Formula; Space group; Functional; Remark; Result
La3Y5Zn6Cu13Au; Amm2; ML-r2SCAN; -; reflectivity at 633 nm 61 %
TbRbSe₂; #166; ML-r2SCAN+rVV10 and r2SCAN; -; averaged LO-phonon energy E_LO 24 meV
Sn₅Fe₂TlLi₆Ba; #89; ML-r2SCAN; -; mass density 5.8 g/cm³
AuRu₂La₅; #140; ML-r2SCAN; -; lowest of the three principal unscreened plasma energies 2.2 eV
Al₂SrAs₂; #10; ML-r2SCAN; -; estimated dE_g/d ln V 0.7 eV
AlYCa; #194; ML-r2SCAN; probably metallic, and in good metals electrons carry most of the heat; theoretical minimum κ_L 0.74 W/m-K
CuO₂; #14; ML-r2SCAN; -; degree of transport spin polarisation 6 %
ZnCaOS; #186; ML-r2SCAN; -; phonon free energy at 1000 K -301 meV/atom
Mn2V6CN4; P-31m; ML-r2SCAN; -; stiffness matrix element C44 144 GPa
C₁₈H₈As₅S₂; #11; ML-r2SCAN+rVV10; -; net magnetic moment μ 0.00 Bohr magnetons per atom
Si₁₀H₁₄N₂O₂S; #2; ML-r2SCAN+rVV10; -; transverse sound velocity 2.1 km s⁻¹
Nb₂AsPF₂₀; #2; ML-HSE06; -; estimated direct gap E_g^dir 6.6 eV
Tc₃Ba₂O₈; #12; ML-r2SCAN shifted to the HSE06 gap; -; double refraction for 589 nm light 0.3
RhMnCrSi; #216; ML-r2SCAN; -; degree of transport spin polarisation 91 %
Nb4VNi4P4; I4/m; ML-r2SCAN; -; interband ε_2 at 0.5 eV 69
Cu₂Mg₂S₃O₁₂; #198; ML-HSE06; -; mass density 3.4 g/cm³